Q: What does ML-r²SCAN+rVV10 give for the orthorhombic Ca2Ge(001)/defect chalcopyrite ZnAl2Se4(100) interface (remark: this method failed a lab check)?
A: The work of separation is 1.2 J/m².

Q: What does ML-r²SCAN+rVV10 give for the 3C-Ag(110)/monoclinic BiS2(110) interface (remark: this method failed a lab check)?
A: The work of separation is 1.2 J/m².

Task: estimate the ML-r²SCAN+rVV10 result for the tetragonal TaO2(100)/cubic BeS(110) interface (remark: this method failed a lab check).
Answer: work of separation 0.9 J/m²

Task: estimate the ML-r²SCAN+rVV10 result for the TiSi2(001) [Cmcm]/tetragonal CuAl2(110) interface, coincidence cell 4 (remark: this method failed a lab check).
Answer: work of separation 2.3 J/m²

Q: What does ML-r²SCAN+rVV10 give for Pnma Pd3B(001) on Fm-3m TaC(100) (remark: this method failed a lab check)?
A: The work of separation is 2.6 J/m².

Task: estimate the ML-r²SCAN+rVV10 result for the cubic K2SiF6(111)/tetragonal ZnGeAs2(100) interface (remark: this method failed a lab check).
Answer: work of separation 0.2 J/m²

Q: What does ML-r²SCAN+rVV10 give for the cubic SrTl(110)/orthorhombic Zn2SnO4(001) [spinel (100)] interface (remark: this method failed a lab check)?
A: The work of separation is 2.1 J/m².

Task: estimate the ML-r²SCAN+rVV10 result for the rhombohedral KYS2(0001)/3C-Ag(111) interface, coincidence cell 2 (remark: this method failed a lab check).
Answer: work of separation 0.3 J/m²

Task: estimate the ML-r²SCAN+rVV10 result for the cubic ScAs(100)/chalcopyrite CuAlTe2(001) interface (remark: this method failed a lab check).
Answer: work of separation 0.4 J/m²

Q: What does ML-r²SCAN+rVV10 give for the cubic SrS(100)/monoclinic TiO(201) interface (remark: this method failed a lab check)?
A: The work of separation is 1.0 J/m².

Q: What does ML-r²SCAN+rVV10 give for the cubic V3Si(100)/tetragonal InGaSb2(001) [zincblende (100)] interface (remark: this method failed a lab check)?
A: The work of separation is 2.4 J/m².

Q: What does ML-r²SCAN+rVV10 give for the cubic SrF2(111)/cubic CdTe(111)B interface (remark: this method failed a lab check)?
A: The work of separation is 0.4 J/m².

Q: What does ML-r²SCAN+rVV10 give for I4/mmm Ba2ZnN2(001) on Fm-3m CaO(100) (remark: this method failed a lab check)?
A: The work of separation is 0.6 J/m².

Task: estimate the ML-r²SCAN+rVV10 result for the rhombohedral ZnTiO3(0001)/cubic GaAs(111)A interface, coincidence cell 3 (remark: this method failed a lab check).
Answer: work of separation 1.2 J/m²

Q: What does ML-r²SCAN+rVV10 give for the cubic PbSe(110)/hexagonal Nb3Se4(10-10) interface (remark: this method failed a lab check)?
A: The work of separation is 1.1 J/m².

Task: estimate the ML-r²SCAN+rVV10 result for the hexagonal GdInO3(10-10)/hexagonal Cr2AlC(0001) interface (remark: this method failed a lab check).
Answer: work of separation 2.8 J/m²